Estimates for ideal, clean interfaces

{"formula": "cubic ZrMo2(100) on rhombohedral BaSnF6(10-10)", "xc": "surrogate r²SCAN+rVV10", "remark": "this method failed a lab check: work of separation", "work of separation [J m⁻²]": 2.13}
{"formula": "trigonal Ag2F(01-11) on monoclinic In2Ge2O7(010)", "xc": "surrogate r²SCAN+rVV10", "remark": "this method failed a lab check: work of separation", "work of separation [J m⁻²]": 1.28}